Estimated by a model fitted to DFT

- LaH2(111)/AgInS2(101): estimated r2SCAN+rVV10 (remark: this method failed a lab check: work of separation) interfacial work of separation 2 J/m²
- rhombohedral Ga2O3(10-11)/Sr3BiN(110): estimated r2SCAN+rVV10 interfacial work of separation 1.6 J/m²
- Cmc21 Rb2Se3(010) on Pnma LaRhO3(100): estimated r2SCAN+rVV10 interfacial work of separation 0.7 J/m²
- interface between TiN(001) and C54-type TiSi2(010): estimated r2SCAN+rVV10 (remark: this method has passed no lab check, and failed one on pairs that react) interfacial work of separation 1.6 J/m²
- AuSn(10-10)/Ba2Nb5O9(001): estimated r2SCAN+rVV10 interfacial work of separation 1.1 J/m²
- LaZn5(0001)/V3S(101): estimated r2SCAN+rVV10 interfacial work of separation 2.9 J/m²
- interface between La(111) and Ru-ended RuSi(111): estimated r2SCAN+rVV10 (remark: this method has passed no lab check, and failed one on pairs that react) interfacial work of separation 3.6 J/m²
- Pd(111)/K2HgO2(110): estimated r2SCAN+rVV10 (remark: this method failed a lab check: work of separation) interfacial work of separation 1.1 J/m²
- ZrB12(100)/MoGe2(101): estimated r2SCAN+rVV10 interfacial work of separation 2.6 J/m²
- TiS3(101)/RbCl(100): estimated r2SCAN+rVV10 interfacial work of separation 0.2 J/m²
- monoclinic Ga2O3(100)/KBr(100): estimated r2SCAN+rVV10 interfacial work of separation 0.3 J/m²
- HgPo(100)/GeS(100): estimated r2SCAN+rVV10 (remark: this method failed a lab check: work of separation) interfacial work of separation 0.4 J/m²
- Pm-3m TbZn(110) on Cmc21 BaZnF4(010): estimated r2SCAN+rVV10 (remark: this method failed a lab check: work of separation) interfacial work of separation 0.9 J/m²
- GdSb(100)/Tc(0001): estimated r2SCAN+rVV10 interfacial work of separation 2.8 J/m²
- hexagonal MoS2(0001)/SnF4(001): estimated r2SCAN+rVV10 interfacial work of separation 0.2 J/m²
- Na(100)/PbS(111): estimated r2SCAN+rVV10 (remark: this method failed a lab check: work of separation) interfacial work of separation 0.9 J/m²